Neural-network predictions for possibly hypothetical materials

Formula & Symmetry & Case & Method & Valence band maximum below the vacuum level [eV] \\
\hline
(100)-oriented tetragonal MnTaNbO₆ surface & P4₂nm, no. 102 & from the bulk band edges & ML-r2SCAN+U & 7.0 \\
(100)-oriented orthorhombic ZnBeI₄ surface & Pnma, no. 62 & from the bulk band edges & ML-r2SCAN+rVV10 & 6.5 \\
Sr(H2VO2)2 & C2/c & (001) surface, from the bulk band edges & ML-r2SCAN+rVV10 & 4.1 \\
C7H12O6 & P-3m1 & (0001) surface, from the bulk band edges & ML-hybrid DFT (HSE06) & 6.7 \\
(011̄2)-oriented rhombohedral AlZr₂(AsO₄)₃ surface & R3̄c, no. 167 & from the bulk band edges & ML-hybrid DFT (HSE06) & 8.4 \\
(021)-oriented orthorhombic Sc₃AsSe₆ surface & F222, no. 22 & from the bulk band edges & ML-hybrid DFT (HSE06) & 5.9 \\
(101̄2)-oriented trigonal mercury telluride surface & P3₂21, no. 154 & from the bulk band edges & ML-hybrid DFT (HSE06) & 5.3 \\
(001)-oriented orthorhombic cesium strontium chloride surface & Pnma, no. 62 & from the bulk band edges & ML-r2SCAN+rVV10 & 7.4 \\
CuFeO2 & R-3m & (01-12) surface, from the bulk band edges & ML-hybrid DFT (HSE06) & 5.7 \\
RbCdBr3 & Pnma & (100) surface, from the bulk band edges & ML-r2SCAN+rVV10 & 7.1 \\
(101̄4)-oriented rhombohedral Ba₃ZnO₄ surface & R3̄c, no. 167 & from the bulk band edges & ML-DFT (r2SCAN) & 2.9 \\
(211)-oriented tetragonal Sc₄SiS₈ surface & P4₂/nmc, no. 137 & from the bulk band edges & ML-DFT (r2SCAN) & 6.3 \\
(110)-oriented monoclinic AgCd₂InS₄ surface & Cm, no. 8 & from the bulk band edges & ML-hybrid DFT (HSE06) & 6.0 \\
(101̄0)-oriented rhombohedral Mg₄TiGe₃O₁₂ surface & R3̄, no. 148 & from the bulk band edges & ML-r2SCAN+U & 7.2 \\
(101̄)-oriented monoclinic GeS₄ surface & C2/c, no. 15 & from the bulk band edges & ML-r2SCAN+rVV10 & 6.0 \\
Li5GaO4 & Pbca & (100) surface, from the bulk band edges & ML-hybrid DFT (HSE06) & 6.3 \\